1. Mg₃Sc₃Zn₄In₂Ni₄ [Cmmm]: ML-DFT-r2SCAN compression modulus 86 GPa
2. ScAlSi [Cmcm]: ML-DFT-r2SCAN compression modulus 100 GPa
3. Sm₄FeSi₇SnRu₇ [R3̄]: ML-DFT-r2SCAN compression modulus 148 GPa
4. BaCa₈As₄ [I4/m]: ML-DFT-r2SCAN compression modulus 31.0 GPa
5. LiRhPo₂ [Pnnm]: ML-DFT-r2SCAN compression modulus 58 GPa
6. bismuth niobate [P2₁/c]: ML-r2SCAN+U compression modulus 101 GPa
7. AgCu₁₁Ga₈ [R3̄m]: ML-DFT-r2SCAN compression modulus 124 GPa
8. TbGaSiRh6 [P-3m1]: ML-DFT-r2SCAN compression modulus 199 GPa
9. Cs₂OsCl₄F₂ [I4/mmm]: ML-r2SCAN+rVV10 compression modulus 18.0 GPa
10. MnCu₅SbP₂ [I4̄m2]: ML-DFT-r2SCAN compression modulus 107 GPa
11. BaY₅Al₆ [Immm]: ML-DFT-r2SCAN compression modulus 56 GPa
12. K3Nd(PO4)2 [P21/m]: ML-r2SCAN+rVV10 compression modulus 62 GPa